| compound | symmetry | method | electron work function [eV] |
|---|---|---|---|
| (031) SrNiPtAl₅ surface | Imm2 | ML-r2SCAN meta-GGA | 3.73 |